Estimates for ideal, clean interfaces

crystal, method, remark, work of separation W_sep [J/m²]
In(101) (I4/mmm) deposited on TaSb2(20-1) (C2/m), estimated r²SCAN+rVV10, -, 1.21
Ni3Se2(10-11) (R32) deposited on Al2O3(100) (C2/m), estimated r²SCAN+rVV10, this method failed a lab check: work of separation, 0.39
Sc(0001)/CeO2(110) (fluorite structure), estimated r²SCAN+rVV10, this method failed a lab check: a work of adhesion's change between two substrates, 4.03
TbZn(111) (Pm-3m) deposited on WS2(0001) (P63/mmc), estimated r²SCAN+rVV10, this method failed a lab check: work of separation, 1.62